Rough figures, taken from calculations and perturbed at random

Q: What does approximate HSE06 give for the first-neighbour pair formed by a single F atom replacing O and Li at a site normally held by Zn in crystalline InGaZnO4, with Ga and Zn ordered in rows?
A: The complex binding energy with E_F at mid-gap is 0.37 eV.

Q: What does approximate HSE06 give for the Y-on-Sn substitution paired with the O vacancy at nearest-neighbour distance in alpha-SnO (remark: Y_Sn–v_O(+3) has rearranged away from the named sites)?
A: The binding energy (attraction positive) for Y_Sn(+1) + v_O(+2) → Y_Sn–v_O(+3) is -0.59 eV.

Q: What does approximate HSE06 give for Y replacing a Hf atom next to the O vacancy in HfSiO4 [I41/amd]?
A: The binding energy (attraction positive) for Y_Hf(-1) + v_O(0) → Y_Hf–v_O(-1) is 0.2 eV.

Task: estimate the approximate HSE06 result for substitutional Mg on the Al sublattice beside F substituting for O in theta-Al2O3.
Answer: binding energy (positive if they attract) (F_O(+1) + Mg_Al(-1) → F_O–Mg_Al(0)) 1.04 eV

Task: estimate the approximate HSE06 result for interstitial H beside N substituting for O in rutile SnO2 [P42/mnm].
Answer: pair binding energy (N_O(+1) + H_i(+1) → N_O–H_i(+2)) -0.01 eV

Q: What does approximate HSE06 give for Al at a site normally held by Zr directly beside substitutional Al on the Zr site in monoclinic ZrO2 [P21/c]?
A: The complex binding energy with E_F at the conduction band's bottom is 0.35 eV.

Task: estimate the approximate HSE06 result for a Ga_In substitution paired with nitrogen substituting for oxygen in bixbyite In2O3 [Ia-3].
Answer: (+1/0) level measured from the valence band maximum 2.15 eV

Q: What does approximate HSE06 give for the +3 state of interstitially diffusing Au in anatase TiO2?
A: The energy barrier for diffusion (excluding formation) (in all three dimensions) is 1.98 eV.

Q: What does approximate HSE06 give for a vacant Ti site beside La on the Sr site in tetragonal SrTiO3 (remark: sensitive to the host's soft mode; the perfect host can distort, which the reference lacks; the host may rearrange around La_Sr–v_Ti(0); La_Sr–v_Ti can rearrange into a lower defect; the host may rearrange around v_Ti(0); v_Ti can rearrange into a lower defect)?
A: The neutral complex dissociation energy is 1.69 eV.

Task: estimate the approximate HSE06 result for B on Si's site next to Sn on Si's site in low quartz (SiO2) (remark: the host may rearrange around B_Si–Sn_Si(+1)).
Answer: transition level above valence band (+1/0) 0.15 eV

Task: estimate the approximate HSE06 result for a vacant O site adjacent to the N_O substitutional defect in rhombohedral LaAlO3.
Answer: ε(+2/+1) measured down from the conduction band edge 3.55 eV

Q: What does approximate HSE06 give for a V_O vacancy beside an Al atom occupying a Zn site in zincite (ZnO)?
A: The binding energy for all-neutral constituents is -1.19 eV.

Task: estimate the approximate r2SCAN result for Sn migration by the vacancy mechanism in BAs [F-43m] (zinc-blende, on B's site, paired with a vacancy of B, charge -2) (remark: The r2SCAN search in 216 sites also met a path whose top is at only about 3.6 eV).
Answer: migration energy (in all three dimensions) 4.33 eV

Task: estimate the approximate HSE06 result for Li on Mg's site next to interstitial H in rock-salt MgO.
Answer: position of the 0/-2 level above the VBM 5.44 eV

Task: estimate the approximate HSE06 result for a vacancy on the Al sublattice and Y on the Al sublattice side by side in 2H-AlN (remark: Y_Al–v_Al can rearrange into a lower defect; v_Al can rearrange into a lower defect).
Answer: binding energy (positive if they attract) (Fermi level at the conduction band's bottom) 0.8 eV

Q: What does approximate r2SCAN give for Bi migration by the vacancy mechanism in C [Fd-3m] (diamond-cubic, on C's site, paired with a vacancy of C, charge -1) (remark: r2SCAN's barrier changed by -0.99 eV from the smaller supercell to the larger, so it may not be converged in the cell's size)?
A: The rate-limiting migration barrier (in all three dimensions) is 9.88 eV.

Q: What does approximate HSE06 give for Mg on Si's site next to interstitial O in 4H-SiC?
A: The (+1/0) level measured from the valence band maximum is -0.15 eV.

Task: estimate the approximate HSE06 result for Al on Hf's site next to Nb on Hf's site in monoclinic HfO2 (remark: the host may rearrange around Al_Hf(+1)).
Answer: complex binding energy with E_F at the host's own trapped hole's level -0.04 eV

Q: What does approximate HSE06 give for the first-neighbour pair formed by the F-on-O substitution and the N_O substitutional defect in bixbyite Y2O3?
A: The binding energy associated with F_O(+1) + N_O(-1) → F_O–N_O(0) is 0.35 eV.

Task: estimate the approximate r2SCAN result for Mn_Ti with a neighbouring V_Ti in TiSi2 [Fddd] (C54).
Answer: long-range migration barrier (along [0 1 1]) 3.86 eV

Q: What does approximate HSE06 give for a nearest-neighbor pair of a missing sulfur atom and an O_S substitution in tungstenite (WS2) [P63/mmc]?
A: The binding energy evaluated at mid-gap is 0.13 eV.

Q: What does approximate HSE06 give for a single O vacancy immediately neighbouring the La_Hf substitutional defect in HfZrO4 [Pc] (an ordered alloy)?
A: The location of ε(+1/0) above the valence band edge is 3.8 eV.

Task: estimate the approximate HSE06 result for a H_i interstitial beside substitutional Sr on the La sublattice in hexagonal La2O3 [P-3m1].
Answer: binding energy (Fermi level at the conduction band's bottom) -0.15 eV

Q: What does approximate HSE06 give for a single N atom replacing Se immediately neighbouring the P-on-Se substitution in 2H-WSe2 [P63/mmc]?
A: The E_B (neutral) is 0.04 eV.